ML-DFT (r2SCAN) predicts that La2VGe4Ir11Au (P-4m2) has a rigidity modulus of 91 GPa. ML-DFT (r2SCAN) gives tetragonal AgGa3P2Se2 (P-4m2, tetragonal) an estimated bandgap of 0.95 eV. ML-DFT (r2SCAN) predicts that TiV2C2 (Fddd) has a bulk modulus K of 208 GPa. ML-DD-r²SCANH with spin-orbit coupling predicts that Hf2Sn2TeWO12 (P21/m) has an estimated bandgap of 3.75 eV. ML-hybrid DFT (HSE06) predicts that hexagonal Ba3Ca2As3 (P6_3/mcm, hexagonal) has an estimated bandgap of 0.00 eV. ML-DFT (r2SCAN) predicts that monoclinic FeAg3IrPd3Pt4 (Pm, monoclinic) has a rigidity modulus of 63 GPa. ML-DFT (r2SCAN) predicts that tetragonal PaNbPd (P4/nmm, tetragonal) has a formation energy from the elements of -0.27 eV per atom. ML-r²SCAN+rVV10 gives LaNb3S6 (P6322) (temperature: 300) a κ_L (avg., isotopically pure, 300 K, r2SCAN-BTE) of 9.9 W/m-K. ML-r²SCAN+rVV10 gives amorphous Zn50Ga35Al15 oxide (remark: a learned potential made the glass) a Young's modulus of elasticity of 100 GPa. ML-DFT (r2SCAN) predicts that Y4Sc2Ti3Fe4Pd14 (P-6m2) has a rigidity modulus of 49 GPa. ML-DFT (r2SCAN) predicts that the largely disordered calcium/a-SiO2 interface (remark: a learned potential made the glass) has an unrelaxed W_sep of 3.53 J m⁻². ML-r²SCAN with HSE06's shift predicts that amorphous Ta75Ti25 oxide (remark: a learned potential made the glass; this method failed a lab check) has an estimated Tauc bandgap E_g of 4.39 eV.